These calculated values have been blurred a little, so none is exact

formula, space group, system, method, 3D migration barrier [eV]
bixbyite Y₂O₃, "Ia3̄, cubic", "vacancy-mediated F diffusion on the O sublattice, charge state +1", approximate hybrid DFT (HSE06), 2.18